ML estimates for materials that may not exist (not simulated directly).

ML-r2SCAN with hybrid band edges run on interface between amorphous Hf₀.₈La₀.₂O₁.₃₈N₀.₃₅ and 4H-SiC (remark: a learned potential made the glass; this method failed a lab check) finished: conduction band offset (insulator relative to the semiconductor) = 0.33 eV
ML-r2SCAN with hybrid band edges run on interface between amorphous Y₀.₈Ca₀.₂O₁.₄ and GaP (remark: a learned potential made the glass; this method failed a lab check) finished: conduction band offset (insulator relative to the semiconductor) = 1.06 eV
ML-r2SCAN with hybrid band edges run on interface between amorphous HfO₁.₇₁N₀.₁₉ and 1L-MoS₂ (remark: a learned potential made the glass; this method failed a lab check) finished: conduction band offset (insulator relative to the semiconductor) = 2.22 eV
ML-r2SCAN with hybrid band edges run on amorphous Zr0.7Al0.3O1.59N0.18 on SiGe3 (remark: a learned potential made the glass; this method failed a lab check) finished: conduction band offset (insulator relative to the semiconductor) = 1.73 eV
ML-r2SCAN with hybrid band edges run on amorphous La0.9Tb0.1O1.09N0.27 on 4H-SiC (remark: a learned potential made the glass; this method failed a lab check; 4f levels left out) finished: conduction band offset (insulator relative to the semiconductor) = -0.27 eV
ML-r2SCAN with hybrid band edges run on interface between amorphous Be₀.₉Ba₀.₁O₁.₅ and GaN (remark: a learned potential made the glass; this method failed a lab check) finished: conduction band offset (insulator relative to the semiconductor) = 2.88 eV
ML-r2SCAN with hybrid band edges run on amorphous Sn0.9Nb0.1O2.05 on 4H-SiC (remark: a learned potential made the glass; this method failed a lab check) finished: conduction band offset (insulator relative to the semiconductor) = -1.75 eV
ML-r2SCAN with hybrid band edges run on interface between amorphous Hf₀.₆Sc₀.₄O₁.₅₄N₀.₁₇ and 4H-SiC (remark: a learned potential made the glass; this method failed a lab check) finished: conduction band offset (insulator relative to the semiconductor) = 0.52 eV
ML-r2SCAN with hybrid band edges run on interface between amorphous Be₂Nb₂O₇ and 4H-SiC (remark: a learned potential made the glass; this method failed a lab check) finished: conduction band offset (insulator relative to the semiconductor) = -0.04 eV
ML-r2SCAN with hybrid band edges run on interface between amorphous Si₀.₉Mg₀.₁O₁.₉ and Ga₂AsP (remark: a learned potential made the glass; this method failed a lab check) finished: conduction band offset (insulator relative to the semiconductor) = 3.33 eV
ML-r2SCAN with hybrid band edges run on amorphous Mg0.7Si0.3O1.3 on SiGe (remark: a learned potential made the glass; this method failed a lab check) finished: conduction band offset (insulator relative to the semiconductor) = 2.41 eV
ML-r2SCAN with hybrid band edges run on interface between amorphous Ba₀.₆Al₀.₄O₁.₂ and 4H-SiC (remark: a learned potential made the glass; this method failed a lab check) finished: conduction band offset (insulator relative to the semiconductor) = 0.50 eV
ML-r2SCAN with hybrid band edges run on interface between amorphous Hf₀.₈In₀.₂O₁.₉ and GaSb (remark: a learned potential made the glass; this method failed a lab check) finished: conduction band offset (insulator relative to the semiconductor) = 1.52 eV
ML-r2SCAN with hybrid band edges run on interface between amorphous Zn₀.₆Al₀.₄O₀.₇₃N₀.₃₁ and GaN (remark: a learned potential made the glass; this method failed a lab check) finished: conduction band offset (insulator relative to the semiconductor) = 0.34 eV
ML-r2SCAN with hybrid band edges run on interface between amorphous Sc₀.₆Ga₀.₄O₁.₅ and 1L-MoS₂ (remark: a learned potential made the glass; this method failed a lab check) finished: conduction band offset (insulator relative to the semiconductor) = 2.00 eV
ML-r2SCAN with hybrid band edges run on amorphous Y0.9Ca0.1O1.45 on GaN (remark: a learned potential made the glass; this method failed a lab check) finished: conduction band offset (insulator relative to the semiconductor) = 1.36 eV
ML-r2SCAN with hybrid band edges run on amorphous Pr0.8Ge0.2O1.6 on Ge (remark: a learned potential made the glass; this method failed a lab check; 4f levels left out) finished: conduction band offset (insulator relative to the semiconductor) = 2.58 eV
ML-r2SCAN with hybrid band edges run on interface between amorphous Si₀.₈Er₀.₂O₁.₉ and 1L-MoTe₂ (remark: a learned potential made the glass; this method failed a lab check; 4f levels left out) finished: conduction band offset (insulator relative to the semiconductor) = 2.16 eV
ML-r2SCAN with hybrid band edges run on amorphous Hf0.7Ge0.3O2 on GaN (remark: a learned potential made the glass; this method failed a lab check) finished: conduction band offset (insulator relative to the semiconductor) = 1.80 eV
ML-r2SCAN with hybrid band edges run on interface between amorphous TiₓSi₁₋ₓO₂ (x = 0.6) and InGaAs₂ (remark: a learned potential made the glass; this method failed a lab check) finished: conduction band offset (insulator relative to the semiconductor) = 2.13 eV
ML-r2SCAN with hybrid band edges run on interface between amorphous Si₀.₈B₀.₂O₁.₉ and 4H-SiC (remark: a learned potential made the glass; this method failed a lab check) finished: conduction band offset (insulator relative to the semiconductor) = 3.29 eV
ML-r2SCAN with hybrid band edges run on interface between amorphous Hf₀.₆Ga₀.₄O₁.₁N₀.₄₇ and 1L-WS₂ (remark: a learned potential made the glass; this method failed a lab check) finished: conduction band offset (insulator relative to the semiconductor) = 1.26 eV
ML-r2SCAN with hybrid band edges run on amorphous InYO3 on Ge (remark: a learned potential made the glass; this method failed a lab check) finished: conduction band offset (insulator relative to the semiconductor) = 0.57 eV
ML-r2SCAN with hybrid band edges run on interface between amorphous ScNbO₄ and GaN (remark: a learned potential made the glass; this method failed a lab check) finished: conduction band offset (insulator relative to the semiconductor) = 1.12 eV